Crystal & Symmetry & Method & Energy of formation [eV/atom] \\
\hline
Sc4RhSe3 & I-43m & ML-DFT-r2SCAN & -1.5 \\